Surrogate-model predictions for real and hypothetical materials (not first-principles results):

Crystal; Symmetry; Case; Method; Remark; Result
amorphous N56Si44 oxide; -; -; ML-r²SCAN+rVV10; a learned potential made the glass; formation energy per atom (E_form) -1.93 eV atom⁻¹
PbSnS2; Fd-3m, No. 227; -; ML-r²SCAN+rVV10; -; G-modulus 30.3 GPa
Be9LaO9N; Cm, No. 8; -; ML-r2SCAN; -; formation energy from the elements -2.82 eV atom⁻¹
Rh2Si on ZnO(0001); -; -; ML-r2SCAN; -; γ_int 1.02 J/m^2
V4O3F9; P1; (010) surface, from the bulk band edges; ML-r²SCAN+U; -; ionization potential 7.05 eV
MgHg2CdTe4; I-42m, No. 121; point defect H_i; ML-HSE06; further charges may be stable; (1+/0) charge transition level above the VBM 1.12 eV
a-As43Bi8Se49; -; -; ML-r²SCAN with HSE06's shift; "a learned potential made the glass; this method failed a lab check"; predicted Tauc optical gap 1.34 eV
Ga0.5Al0.5N/In0.0625Al0.25Ga0.6875N interface, coherently strained to (0001)-oriented ZnO; -; -; ML-HSE06 with spin–orbit coupling; this method failed a lab check; band offset VBM(Al0.5Ga0.5N) − VBM(In0.0625Al0.25Ga0.6875N) -0.14 eV
4H SiC(10-10) deposited on orthorhombic BeO2H2(011); -; -; ML-r²SCAN+rVV10 with HSE06 band edges; -; band offset VBM(SiC) − VBM(BeO2H2) 3.24 eV
HfV2P5Au2; C2, No. 5; -; ML-r2SCAN; -; predicted energy band gap 0.00 eV
1L-TiS3 supported on graphite; -; -; ML-r²SCAN+rVV10 with HSE06 band edges; this method failed a lab check; electron Schottky barrier 0.30 eV
SbAs2PS5O5; Pmm2; at 300 K; ML-r2SCAN; -; κ_L (isotopically pure) 0.81 W/m-K
hexagonal LiPd(0001)/tetragonal ZnSnAs2(110); -; -; ML-r²SCAN+rVV10; this method failed a lab check; ideal work of separation (W_sep) 1.93 J/m^2
PtMg5; P4_2/mnm, No. 136; -; ML-r2SCAN; -; room-temperature resistivity 9.2 μΩ·cm
Sr7CaMg4Mo4O24; I4/m, No. 87; -; ML-r2SCAN; -; G-modulus 81 GPa
tetragonal NbAs(001)/orthorhombic BaTiO3(100) Schottky contact; -; -; ML-r²SCAN+rVV10 with HSE06 band edges; this method failed a lab check; electron Schottky barrier 0.30 eV